A fitted model's guesses for materials that may not exist (not first-principles results).

crystal & symmetry & theory & CIELAB lightness L* \\
\hline
GaRh$_2$Ag & P4/mmm, no. 123 & ML-DFT-r2SCAN & 79.0 \\